Estimated by a model fitted to DFT

| Crystal | Theory | Remark | Work of separation [J/m²] |
|---|---|---|---|
| trigonal MgBe2N2(0001)/cubic GaAs(111)A stack | surrogate r2SCAN+rVV10 | - | 0.52 |
| anti-ThCr2Si2-type La2BiO2(103)/trigonal Te(10-10) stack | surrogate r2SCAN+rVV10 | this method failed a lab check: work of separation | 0.66 |
| tetragonal MoO2(101)/hexagonal AgCoO2(0001) stack | surrogate r2SCAN+rVV10 | this method failed a lab check: work of separation | 1.58 |
| L12 Ni3Si(111)/cubic ScPd3(111) stack | surrogate r2SCAN+rVV10 | - | 3.61 |
| tetragonal Nb5Se4(110)/cubic HfRu(111) stack | surrogate r2SCAN+rVV10 | - | 2.36 |
| ζ-Fe2N-type V2C(010)/tetragonal CuGaS2(101) stack | surrogate r2SCAN+rVV10 | this method failed a lab check: work of separation | 2.63 |
| D03-ordered Fe3Al(110)/CrB-type NiB(010) stack | surrogate r2SCAN+rVV10 | - | 3.83 |
| Mo(110) in contact with B-terminated Mo2B(001) | surrogate r2SCAN+rVV10 | this method has passed no lab check, and failed one on pairs that react | 5.39 |
| orthorhombic CuTe(001)/rhombohedral RbTbSe2(10-14) stack | surrogate r2SCAN+rVV10 | this method failed a lab check: work of separation | 0.31 |
| P21/m Pt6Si5(001) on Fm-3m Ag(100) | surrogate r2SCAN+rVV10 | - | 2.35 |
| Pt(111) in contact with ZnAl2O4(001) | surrogate r2SCAN+rVV10 | this method failed a lab check: a work of adhesion's change between two substrates | 0.98 |
| TiAl(101) on TiC(110) (rock salt structure) | surrogate r2SCAN+rVV10 | this method has passed no lab check, and failed one on pairs that react | 4.47 |
| CuAu(101) in contact with LiAlO2(100) | surrogate r2SCAN+rVV10 | this method failed a lab check: a work of adhesion's change between two substrates | 0.54 |
| Pm-3m ThTe(110) on Fd-3m LaPt2(110) | surrogate r2SCAN+rVV10 | - | 2.78 |
| Pnma PtGe(011) on Fm-3m Ir(110) | surrogate r2SCAN+rVV10 | - | 3.53 |
| cubic Na2Se(110)/monoclinic TiS3(001) stack | surrogate r2SCAN+rVV10 | - | 0.32 |
| γ-Mg2GeO4(110)/sulvanite-type Cu3TaTe4(110) stack | surrogate r2SCAN+rVV10 | - | 1.02 |
| hexagonal Re(0001)/hexagonal MgTe(10-10) stack | surrogate r2SCAN+rVV10 | this method failed a lab check: work of separation | 1.35 |
| Ba(110) in contact with BaWO4(001) | surrogate r2SCAN+rVV10 | this method failed a lab check: a work of adhesion's change between two substrates | 0.64 |
| body-centered cubic Na(110)/TiO2(101) [P42/mnm] stack | surrogate r2SCAN+rVV10 | this method failed a lab check: work of separation | 1.34 |
| orthorhombic VB(001)/tetragonal AgAlSe2(110) stack | surrogate r2SCAN+rVV10 | this method failed a lab check: work of separation | 1.79 |
| face-centered cubic Rh(110)/rhombohedral In6WO12(11-20) stack | surrogate r2SCAN+rVV10 | this method failed a lab check: work of separation | 1.93 |
| P6/mmm NbAu2(11-20) on Fm-3m ZrB12(100) | surrogate r2SCAN+rVV10 | - | 3.61 |
| CsCl-type TiTc(110)/GaSe(0001) [P63/mmc] stack | surrogate r2SCAN+rVV10 | this method failed a lab check: work of separation | 1.13 |